Estimated by a model fitted to DFT

[surrogate HSE06] monoclinic HfO2 in P21/c, complex of a niobium atom occupying a hafnium site and tungsten substituting for hafnium: charge-conserving binding energy for Nb_Hf(+1) + W_Hf(0) → Nb_Hf–W_Hf(+1) = 0.05 eV